Estimates from a network trained on simulations for real and hypothetical materials

We ran ML-DFT-r2SCAN on molybdenum gold gallium carbide (Mo$_{4}$AuGaC$_{2}$) [#187] and found that its DOS(E$_{F}$) is 0.524 per eV per atom.
We ran ML-DFT-r2SCAN on Ti3Rh5P4 [Pm] and found that its DOS(E$_{F}$) is 0.629 per eV per atom.
When CaSb4Sn3 [P4/mmm] is calculated with ML-DFT-r2SCAN, the DOS(E$_{F}$) is 0.394 per eV per atom.
When NiCu$_{5}$Zn$_{6}$ intermetallic [#65] is calculated with ML-DFT-r2SCAN, the DOS(E$_{F}$) is 0.286 per eV per atom.